ZnNi3Ge2 (P21/m)
functional: ML-r2SCAN meta-GGA
largest atomic magnetic moment: 0.27 μ_B

NbNiAs2 (Pnma, no. 62)
functional: ML-r2SCAN+rVV10
largest atomic magnetic moment: 0.29 μ_B